Estimates for ideal, clean interfaces

According to ML-r2SCAN+rVV10, Zr<sub>3</sub>AlN(021) deposited on FePd(101) has a work of separation of 3.79 J/m².
At the ML-r2SCAN+rVV10 level, GaSb(110) deposited on TiCoSb(110) shows a work of separation of 2.43 J/m².
According to ML-r2SCAN+rVV10, Au(111) deposited on hexagonal NbN(10-11) has a work of separation of 3.35 J/m².
According to ML-r2SCAN+rVV10, P-3c1 Mg4Nb2O9(0001) on P63/mmc Na3Sb(0001) has a work of separation of 1.38 J/m².
At the ML-r2SCAN+rVV10 level, YB<sub>6</sub>(111) deposited on SrHg(111) shows a work of separation of 1.52 J/m².
According to ML-r2SCAN+rVV10, Pd(100) deposited on TiC(100) has a work of separation of 3.03 J/m².
At the ML-r2SCAN+rVV10 level, PaIr<sub>3</sub>(110) deposited on rhombohedral BaTiO<sub>3</sub>(11-20) (remark: this method failed a lab check: work of separation) shows a work of separation of 2.38 J/m².
At the ML-r2SCAN+rVV10 level, TmIn<sub>3</sub>(100) deposited on Y<sub>2</sub>Si<sub>2</sub>O<sub>7</sub>(110) (remark: this method failed a lab check: work of separation) shows a work of separation of 1.12 J/m².
According to ML-r2SCAN+rVV10, I-4 Ni3P(110) on Pnnm PtO2(100) (remark: this method failed a lab check: work of separation) has a work of separation of 2.51 J/m².
At the ML-r2SCAN+rVV10 level, Fm-3m Al(111) on P-62m CaP(10-10) (remark: this method failed a lab check: work of separation) shows a work of separation of 1.27 J/m².
According to ML-r2SCAN+rVV10, Pmmn Cu3Al(021) on Fm-3m CaSe(100) (remark: this method failed a lab check: work of separation) has a work of separation of 1.09 J/m².
According to ML-r2SCAN+rVV10, CuAu(101) deposited on PtTe<sub>2</sub>(0001) has a work of separation of 1.08 J/m².
According to ML-r2SCAN+rVV10, CrB(111) deposited on CuAu<sub>3</sub>(100) has a work of separation of 3.06 J/m².
According to ML-r2SCAN+rVV10, TiSe(10-10) deposited on InGaP<sub>2</sub>(112) [zincblende (110)] (remark: this method failed a lab check: work of separation) has a work of separation of 0.54 J/m².
At the ML-r2SCAN+rVV10 level, P6/mmm TaB2(10-11) on P4/mmm MnIr(112) shows a work of separation of 3.65 J/m².
According to ML-r2SCAN+rVV10, InGaP<sub>2</sub>(100) [zincblende (110)] deposited on FeAs<sub>2</sub>(101) has a work of separation of 1.36 J/m².
At the ML-r2SCAN+rVV10 level, Ti(0001) deposited on KLaO<sub>2</sub>(10-14) (remark: this method failed a lab check: work of separation) shows a work of separation of 1.27 J/m².
At the ML-r2SCAN+rVV10 level, Ni<sub>3</sub>Sn<sub>4</sub>(100) deposited on TaTe<sub>2</sub>(20-1) shows a work of separation of 1.4 J/m².
According to ML-r2SCAN+rVV10, Re(10-10) deposited on TcP<sub>3</sub>(100) (remark: this method failed a lab check: work of separation) has a work of separation of 3.85 J/m².
At the ML-r2SCAN+rVV10 level, RuSb<sub>2</sub>(010) deposited on SnO<sub>2</sub>(101) shows a work of separation of 0.97 J/m².
At the ML-r2SCAN+rVV10 level, Pm-3m TiRu(111) on P63mc ZnO(10-10) (remark: this method failed a lab check: work of separation) shows a work of separation of 2.79 J/m².
At the ML-r2SCAN+rVV10 level, SrMg(100) deposited on BaZnF<sub>4</sub>(010) (remark: this method failed a lab check: work of separation) shows a work of separation of 0.75 J/m².
At the ML-r2SCAN+rVV10 level, CdTe(110) deposited on trigonal Si<sub>3</sub>N<sub>4</sub>(10-10) shows a work of separation of 0.85 J/m².
According to ML-r2SCAN+rVV10, LuPd(100) deposited on BaTiSi<sub>3</sub>O<sub>9</sub>(0001) (remark: this method failed a lab check: work of separation) has a work of separation of 2.13 J/m².